Within ML-r2SCAN with HSE06's shift, amorphous Zn50Ge32Ga12Al6 oxide (remark: a learned potential made the glass; this method failed a lab check) is found to have a refractive index at 633 nm of 1.868.

amorphous In40Sn32Zn28 oxide was studied in ML-r2SCAN with HSE06's shift (remark: a learned potential made the glass; this method failed a lab check), where its refractive index at 633 nm equals 2.108.